Neural-network predictions (not first-principles results):

## P-6m2 WC(11-20) on Pnma CaH2(011)
ML-r2SCAN+rVV10 with HSE06 band edges results
remark: this method failed a lab check
φ_Bn: 1.11 eV

## Zn2TiGeN4 (Pmn21), (011) surface
ML-r2SCAN+rVV10 results
ionization potential: 5.57 eV

## Pt, In as a dilute alloying solute
ML-DFT-r2SCAN results
impurity solution energy relative to its pure element: -1.69 eV

## Sr6Y2Al4O15 (C2), N on O's site
ML-DFT-HSE06 results
remark: further charges may be stable
(0/−) thermodynamic transition level above the valence band edge: 2.27 eV

## ZnIn5N6 (P31m), neutral vacancy on the N sublattice (V_N), N-rich
ML-DFT-PBEsol results
defect formation energy: -0.49 eV

## Cu(N2)(AsF6) (Pna21), (210) surface, from the bulk band edges
ML-DFT-HSE06 results
ionization potential: 9.29 eV

## NbFe2Rh3 (P4/nmm)
ML-DFT-r2SCAN results
formation energy from the elements: -0.30 eV/atom

## Ti5AlIn12Co2Cu4 (P1)
ML-DFT-r2SCAN results
predicted bandgap energy: 0.00 eV

## 1L GeSe/Au (100)
ML-r2SCAN+rVV10 with HSE06 band edges results
remark: this method failed a lab check
φ_Bn: 1.00 eV

## Hf2N2S (P-3m1), N diffusion via vacancies, ion charge: -3, path: the easiest
ML-r2SCAN on a learned potential's paths results
E_mig: 1.78 eV

## YV6S2Ge4 (P6/mmm)
ML-DFT-r2SCAN results
bulk modulus B_0: 138 GPa

## ZrO2–crystalline Nb3Ta interface, with 7 O/nm² at the interface
ML-DFT-r2SCAN results
remark: a learned potential made the glass
work of separation with slabs frozen at the interface geometry: 2.75 J/m²

## Bi4AsN3 (Amm2), As_Bi + Bi_As antisite pair, charge: 0
ML-r2SCAN+rVV10 results
E_f (close antisite pair): 0.25 eV

## C17H23NO4 (P1)
ML-r2SCAN+rVV10 results
formation energy from the elements: -0.24 eV/atom

## CsC4S2O3F13 (P2_1)
ML-r2SCAN+rVV10 results
formation energy from the elements: -1.69 eV/atom

## C12H16Cl4N2Pd (C2/m)
ML-DFT-HSE06 results
predicted bandgap energy: 3.27 eV